Machine-learning estimates, not calculations

With estimated r2SCAN+rVV10, we obtain for Ca(100) (Fm-3m) deposited on NbAs(001) (I4_1md) a work per unit area to separate the interface into two free surfaces of 2.26 J/m². With estimated r2SCAN+rVV10, we obtain for LaRu2(110) (Fd-3m) deposited on LaAlO3(01-12) (R-3c) (remark: this method failed a lab check: work of separation) a work per unit area to separate the interface into two free surfaces of 2.01 J/m². With estimated r2SCAN+rVV10, we obtain for R-3c GaF3(01-12) on Pcca BiGaO3(010) a work per unit area to separate the interface into two free surfaces of 0.38 J/m². With estimated r2SCAN+rVV10, we obtain for MnPt(001) (P4/mmm) deposited on Ba2ZrO4(001) (I4/mmm) (remark: this method failed a lab check: work of separation) a work per unit area to separate the interface into two free surfaces of 1.17 J/m². Calculations on CuPd(110) in contact with C49-structured TiSi2(111) with estimated r2SCAN+rVV10 (remark: this method has passed no lab check, and failed one on pairs that react) yield a reversible work per unit area to separate the interface into two free surfaces of 3.47 J/m². Calculations on Pm-3m Mg3NF3(100) on C2/m Sc2Si2O7(010) with estimated r2SCAN+rVV10 yield a work per unit area to separate the interface into two free surfaces of 1.53 J/m². Calculations on NbPd3(101) (I4/mmm) deposited on VB2(10-12) (P6/mmm) with estimated r2SCAN+rVV10 yield a work per unit area to separate the interface into two free surfaces of 4.53 J/m². Calculations on MgTe2(110) (Pa-3) deposited on InP(110) (F-43m) with estimated r2SCAN+rVV10 yield a work per unit area to separate the interface into two free surfaces of 0.64 J/m². Calculations on Ca(111) on KBr(110) (rock salt structure) with estimated r2SCAN+rVV10 (remark: this method failed a lab check: a work of adhesion's change between two substrates) yield a reversible work per unit area to separate the interface into two free surfaces of 0.37 J/m². Calculations on Fm-3m Ni(110) on P63/mmc Lu(10-11) with estimated r2SCAN+rVV10 yield a work per unit area to separate the interface into two free surfaces of 4.65 J/m². Calculations on Co2AlSi2(0001) (P-3m1) deposited on PdSi(111) (Pnma) with estimated r2SCAN+rVV10 yield a work per unit area to separate the interface into two free surfaces of 2.32 J/m². With estimated r2SCAN+rVV10, we obtain for V3Si(100) (Pm-3n) deposited on LaH2(111) (Fm-3m) a work per unit area to separate the interface into two free surfaces of 2.26 J/m².